Approximate values: calculated results with some random noise added.

Density functional theory with approximate r²SCAN+rVV10 with HSE06 band edges puts the conduction band lineup (BaZnO$_2$ measured from Ca$_3$SiO) for P3121 BaZnO2(10-10) on Pnma Ca3SiO(110) at -0.75 eV.
For the InVO$_4$ (011)/InS (101) interface, we find the approximate r²SCAN+rVV10 with HSE06 band edges conduction band lineup (InVO$_4$ measured from InS) to be 0.09 eV.
Within the approximate HSE06 approximation, the segregation energy relative to bulk silicon for Cl_i at the Ge/Si(111) heterointerface (1.95×10¹⁴ per cm²) (remark: another sort of site lies lower) takes the value -0.2 eV.
Applied to N in place of Ge or Si at the interface of Si0.5Ge0.5 on Si(110) (1.19×10¹⁴ per cm²) (remark: another sort of site lies lower; the alloy is an ordered stand-in), approximate r2SCAN gives the change in ΔE$_v$ and ΔE$_c$ (Si$_{0.5}$Ge$_{0.5}$ − Si) as about 0.0 eV.
Applied to a pair made of an As vacancy and a Ga vacancy in gallium(III) arsenide, approximate r2SCAN gives the (0/2-) charge transition level above the VBM as 0.92 eV.
For the interface of Ge on Si0.25Ge0.75(001) (remark: the alloy is an ordered stand-in), we find the approximate r2SCAN conduction band lineup (Ge measured from Si$_{0.25}$Ge$_{0.75}$) to be 0.04 eV.
For the pair binding energy (neutral pair from neutral constituents, energy cost of separating the pair) for a pair made of a substitutional In atom and interstitial O in germanium, the approximate HSE06 value is about -0.2 eV.
The approximate r²SCAN+rVV10 with HSE06 band edges result for the valence band lineup (SnS$_2$ measured from GaSe) of GaSe on SnS2 (remark: this method failed a lab check: barrier for holes) is about -1.01 eV.
For Ga-vacancy-assisted migration of Ga-site Ti in gallium(III) phosphide (2- charge state), the approximate r2SCAN migration barrier for 3D diffusion is 1.28 eV.
The value we adopt for the approximate r²SCAN+rVV10 with HSE06 band edges valence band lineup (PdSe$_2$ measured from phosphorene) of phosphorene on PdSe2 (remark: this method failed a lab check: barrier for holes) is -0.59 eV.
Here the Φ$_{Bn}$ for Fd-3m ScNi2(111) on Fm-3m Ba2MgWO6(100) (remark: this method failed a lab check: a barrier's change between two metals on one substrate) is given by approximate r²SCAN+rVV10 with HSE06 band edges as 0.23 eV.
With approximate r2SCAN, the activation energy for diffusion for Ag-vacancy-assisted migration of Ag-site Mn in elemental silver is about 1.36 eV.
We report the approximate HSE06 + spin-orbit coupling conduction band lineup (Si$_{0.53125}$Ge$_{0.46875}$ measured from Si$_{0.15625}$Ge$_{0.84375}$) for the junction between Ge$_{0.84375}$Si$_{0.15625}$ and Ge$_{0.46875}$Si$_{0.53125}$, pseudomorphic on Si$_{0.25}$Ge$_{0.75}$(001) as about -0.26 eV.
If approximate r2SCAN is used for Te_Ge or Te_Si at the Si$_{0.5}$Ge$_{0.5}$/Si(110) interface (0.6×10¹⁴ per cm²) (remark: the alloy is an ordered stand-in), the resulting impurity segregation energy (interface minus bulk Si$_{0.5}$Ge$_{0.5}$) is about 0.0 eV.
